Estimated by a model fitted to DFT

According to surrogate r2SCAN+rVV10, rock-salt InTe (100) on top of bcc Li (110) has a work per unit area to separate the interface into two free surfaces of 1.41 J/m².
At the surrogate r2SCAN+rVV10 level, cubic Sc4C3 (110) on top of tetragonal Cu2ZnGeS4 (110) shows a work per unit area to separate the interface into two free surfaces of 2.96 J/m².
According to surrogate r2SCAN+rVV10, orthorhombic GeS (001) on top of monoclinic ZrS3 (001) has a work per unit area to separate the interface into two free surfaces of 0.25 J/m².
According to surrogate r2SCAN+rVV10, hexagonal YB2 (11-20) on top of tetragonal Ba2CaWO6 (110) (remark: this method failed a lab check: work of separation) has a work per unit area to separate the interface into two free surfaces of 1.7 J/m².
According to surrogate r2SCAN+rVV10, Co(0001) on Sn-ended Ti2SnC(0001) (211 MAX structure) (remark: this method has passed no lab check, and failed one on pairs that react) has a reversible work per unit area to separate the interface into two free surfaces of 3.13 J/m².
According to surrogate r2SCAN+rVV10, β′-TaRu (110) on top of hexagonal AlN (10-10) (remark: this method failed a lab check: work of separation) has a work per unit area to separate the interface into two free surfaces of 2.81 J/m².
According to surrogate r2SCAN+rVV10, tetragonal V3B2 (100) on top of cubic CsF (110) (remark: this method failed a lab check: work of separation) has a work per unit area to separate the interface into two free surfaces of 0.76 J/m².
According to surrogate r2SCAN+rVV10, orthorhombic SrNbO3 (101) on top of cubic NaCl (100) (remark: this method failed a lab check: work of separation) has a work per unit area to separate the interface into two free surfaces of 1.09 J/m².
At the surrogate r2SCAN+rVV10 level, P63/mmc Tm(10-10) on P-3m1 MgI2(0001) (remark: this method failed a lab check: work of separation) shows a work per unit area to separate the interface into two free surfaces of 0.58 J/m².
According to surrogate r2SCAN+rVV10, cubic ScS (100) on top of rhombohedral LaAlO3 (01-12) (remark: this method failed a lab check: work of separation) has a work per unit area to separate the interface into two free surfaces of 1.56 J/m².
According to surrogate r2SCAN+rVV10, Os (0001)/WSi2 (110) (remark: this method has passed no lab check, and failed one on pairs that react) has a reversible work per unit area to separate the interface into two free surfaces of 4.88 J/m².
According to surrogate r2SCAN+rVV10, rhombohedral RbTmS2 (0001) on top of orthorhombic Cs2S3 (110) has a work per unit area to separate the interface into two free surfaces of 0.5 J/m².
At the surrogate r2SCAN+rVV10 level, P4/mmm NbIr(110) on I-42d CuInS2(110) (remark: this method failed a lab check: work of separation) shows a work per unit area to separate the interface into two free surfaces of 2.39 J/m².
According to surrogate r2SCAN+rVV10, R-3m BaGeF6(11-20) on Cmcm BaZnOS(110) has a work per unit area to separate the interface into two free surfaces of 0.42 J/m².
According to surrogate r2SCAN+rVV10, 413 MAX phase AlTi4N3 (0001) on top of hexagonal Sr (0001) has a work per unit area to separate the interface into two free surfaces of 2.13 J/m².
According to surrogate r2SCAN+rVV10, fcc Au (100) on top of PbFCl-type CaHBr (001) (remark: this method failed a lab check: work of separation) has a work per unit area to separate the interface into two free surfaces of 0.35 J/m².
At the surrogate r2SCAN+rVV10 level, fcc Au (111) on top of tetragonal YPO4 (110) (remark: this method failed a lab check: work of separation) shows a work per unit area to separate the interface into two free surfaces of 0.58 J/m².
At the surrogate r2SCAN+rVV10 level, tetragonal FeNi (001) on top of α-Ti2Se (100) shows a work per unit area to separate the interface into two free surfaces of 3.79 J/m².
At the surrogate r2SCAN+rVV10 level, face-centered cubic Ag (100) on top of hexagonal PtSn (10-11) shows a work per unit area to separate the interface into two free surfaces of 2.09 J/m².
At the surrogate r2SCAN+rVV10 level, hexagonal Ta4AlC3 (0001) on top of trigonal MgO2H2 (0001) (remark: this method failed a lab check: work of separation) shows a work per unit area to separate the interface into two free surfaces of 0.63 J/m².
At the surrogate r2SCAN+rVV10 level, orthorhombic V3B4 (001) on top of hexagonal InGaO3 (11-20) (remark: this method failed a lab check: work of separation) shows a work per unit area to separate the interface into two free surfaces of 2.97 J/m².
According to surrogate r2SCAN+rVV10, tetragonal Ta2Ni (101) on top of hexagonal GaN (10-10) (remark: this method failed a lab check: work of separation) has a work per unit area to separate the interface into two free surfaces of 3.13 J/m².
At the surrogate r2SCAN+rVV10 level, P63/mmc Zn(0001) on C2/m In2Ge2O7(110) (remark: this method failed a lab check: work of separation) shows a work per unit area to separate the interface into two free surfaces of 0.92 J/m².
According to surrogate r2SCAN+rVV10, Pm-3m ScPd3(110) on Pnma GdScO3(001) (remark: this method failed a lab check: work of separation) has a work per unit area to separate the interface into two free surfaces of 2.34 J/m².
According to surrogate r2SCAN+rVV10, tetragonal CoSn2 (110) on top of fcc Au (110) has a work per unit area to separate the interface into two free surfaces of 2.11 J/m².
At the surrogate r2SCAN+rVV10 level, cubic HfN (100) on top of orthorhombic SiSe2 (110) (remark: this method failed a lab check: work of separation) shows a work per unit area to separate the interface into two free surfaces of 0.75 J/m².
At the surrogate r2SCAN+rVV10 level, orthorhombic Pd3S (110) on top of orthorhombic KO (010) (remark: this method failed a lab check: work of separation) shows a work per unit area to separate the interface into two free surfaces of 1 J/m².
At the surrogate r2SCAN+rVV10 level, λ-NdBO3 (101) on top of tetragonal Zr3GeO8 (001) shows a work per unit area to separate the interface into two free surfaces of 1.57 J/m².
At the surrogate r2SCAN+rVV10 level, α-W (100) on top of orthorhombic Mo2C (111) shows a work per unit area to separate the interface into two free surfaces of 5.46 J/m².
At the surrogate r2SCAN+rVV10 level, P6/mmm La10Si8O3(10-10) on R-3c ZnCO3(10-14) (remark: this method failed a lab check: work of separation) shows a work per unit area to separate the interface into two free surfaces of 1.19 J/m².
At the surrogate r2SCAN+rVV10 level, antifluorite Ir2P (111) on top of hexagonal Zr5Al3C (10-11) shows a work per unit area to separate the interface into two free surfaces of 4.03 J/m².
At the surrogate r2SCAN+rVV10 level, cubic SrS (100) on top of rock-salt KF (100) shows a work per unit area to separate the interface into two free surfaces of 0.3 J/m².